SrV<sub>2</sub>O<sub>6</sub> (C2/m, no. 12), point defect Ti<sub>V</sub> | ML-r2SCAN with HSE06 band edges (remark: further charges may be stable) | (0/-1) charge transition level above the VBM: 1.78 eV
La2O3 (Ia-3), I on O's site | ML-DD-RSH-CAM (remark: further charges may be stable) | (0/-1) charge transition level above the VBM: 5.62 eV
Cu<sub>2</sub>CdSiSe<sub>4</sub> (Pmn2<sub>1</sub>, no. 31), point defect In<sub>Cd</sub> | ML-DD-RSH-CAM (remark: further charges may be stable) | (0/-1) charge transition level above the VBM: 1.92 eV
Cs<sub>2</sub>Hg(CO<sub>3</sub>)<sub>2</sub> (C2/m, no. 12), point defect Ca<sub>Cs</sub> | ML-r2SCAN with HSE06 band edges (remark: further charges may be stable) | (0/-1) charge transition level above the VBM: 2.70 eV